Approximate values from a learned model for materials that may not exist

ML-RPBE run on YZn3(10-10) (space group P63/mmc) finished: adsorption energy of O by RPBE = -1.84 eV
ML-r2SCAN run on NiPdGe(001) (space group P4/nmm) finished: adsorption energy of Cl by r2SCAN = -0.76 eV
ML-RPBE run on La9Sc3Mn2Zn3P(103) (space group I4/mmm) finished: adsorption energy of N by RPBE = -2.51 eV
an ML model of the study of adsorption in HSE06 (starting from r2SCAN's structures) run on SrPd2Ge2 (space group I4/mmm), (001) surface finished: adsorption energy of Cl by HSE06 = -2.34 eV
ML-r2SCAN run on PdZn(101) (space group P4/mmm) finished: adsorption energy of CH3 by r2SCAN = 0.96 eV
ML-r2SCAN run on Ta2Pt(001) (space group I4/mcm) finished: adsorption energy of OH by r2SCAN = -2.04 eV
ML-RPBE run on NaLiRh5Au5In20(100) (space group Cm) finished: adsorption energy of CO by RPBE = -1.34 eV
ML-RPBE run on Y2Ni2Ti(001) (space group Immm) finished: adsorption energy of H by RPBE = -0.60 eV
an ML model of the study of adsorption in HSE06 (starting from r2SCAN's structures) run on Sc2OsC(10-10) (space group P63/mmc) finished: adsorption energy of S by HSE06 = -3.10 eV
ML-r2SCAN run on NiFeTh3N5(100) (space group C2/m) finished: adsorption energy of O by r2SCAN = -0.67 eV
ML-RPBE run on Rh2Pt2GaIn3(0001) (space group P-1) finished: adsorption energy of H by RPBE = -0.31 eV
an ML model of the study of adsorption in HSE06 (starting from r2SCAN+rVV10's structures) run on RbLiMnTe2(213) (space group I-4m2) finished: adsorption energy of H by HSE06 = 1.25 eV